VCr3Pt4 [I4/mmm] / ML-r²SCAN / elastic constant (C33): 300 GPa
Ga2Si3Zn [P4/mmm] / ML-r²SCAN / elastic constant (C33): 132 GPa
BaFe2Rh9 [P4/mmm] / ML-r²SCAN / elastic constant (C33): 202 GPa
BiBr6ClHgLu2S2 [C2/m] / ML-r²SCAN / elastic constant (C33): 37 GPa
Co2Ge4LaY [Amm2] / ML-r²SCAN / elastic constant (C33): 172 GPa
Y12ZrNi3 [P4/mmm] / ML-r²SCAN / elastic constant (C33): 75 GPa
Ba2BiCaN [P4/mmm] / ML-r2SCAN+rVV10 / elastic constant (C33): 98 GPa
melilite-type Al3GdO7Sr [Cmm2] / ML-r²SCAN / elastic constant (C33): 212 GPa
Hf2Ir3PtSi4 [P-4m2] / ML-r²SCAN / elastic constant (C33): 331 GPa
Bi3LuO6 [P21/c] / ML-r²SCAN / elastic constant (C33): 162 GPa
AlAu2Mg12Sr3 [Amm2] / ML-r²SCAN / elastic constant (C33): 60 GPa
C2CrGa2V3 [P3m1] / ML-r²SCAN / elastic constant (C33): 310 GPa
AsGe2Ni8 [C2/m] / ML-r²SCAN / elastic constant (C33): 265 GPa
AsNi6Pd [P4/mmm] / ML-r²SCAN / elastic constant (C33): 262 GPa
C4H6CaO6 [P21/c] / ML-r2SCAN+U+rVV10 / elastic constant (C33): 63 GPa
F14Na2NiSr2Zr [P-1] / ML-r²SCAN / elastic constant (C33): 88 GPa
As3C3Nb4Ti2 [C2/c] / ML-r²SCAN / elastic constant (C33): 358 GPa
Sc9U3Tc4C9N4 [R3m] / ML-r²SCAN / elastic constant (C33): 346 GPa
AlGd3MnS7 [P63] / ML-r2SCAN and HSE06 / elastic constant (C33): 98 GPa
InP3Sr3 [Pnma] / ML-r²SCAN / elastic constant (C33): 76 GPa
Ca2CoSn4 [I4/mcm] / ML-r²SCAN / elastic constant (C33): 102 GPa
AlInTi4 [I422] / ML-r²SCAN / elastic constant (C33): 182 GPa
As2In7Na3O26Sr9 [C2/m] / ML-r²SCAN / elastic constant (C33): 204 GPa
CdMoSe3V [P4mm] / ML-r2SCAN+rVV10 / elastic constant (C33): 90 GPa